Estimates, from a fitted model

# ML-estimated lattice parameter a [Å]; ML-estimated coefficient of linear thermal expansion [10⁻⁶/K]; ML-estimated bulk modulus [GPa]; ML-estimated total thermal conductivity [W/mK]
Pd-Re compound Pd₂Re [Fd3̄m], 3.595 9 250 49
PmAs₂ (promethium arsenide) [Fd3̄m], 7.29 13 76 2.5
Sr2VO2Cu2Se2 [I4/mmm], 4.005 15 73 1.9
MgSc₂S₀.₅₄Se₃.₄₆ [Fd3̄m], 10.83 9 67 2.8
CuLa0.4Gd0.6O2.012 [R-3m], 3.829 3.8 110 3.6
Si₃BiH₁₈S₃O₁₈F₉ [P6₃/m], 9.19 25 19 1.1
Nb-Bi compound Nb₅Bi₃ [I4/mcm], 8.76 10 100 4.4
Mn3GeN0.7125O0.0375 [I4/mcm], 5.742 17 120 4.6